{"formula": "SmMnHg", "sg": "P-62m", "xc": "ML-r²SCAN", "Fermi velocity vF (rms) [×10⁵ m/s]": 2.5}
{"formula": "Hf4VPd3", "sg": "I4/mmm", "xc": "ML-r²SCAN", "Fermi velocity vF (rms) [×10⁵ m/s]": 3.0}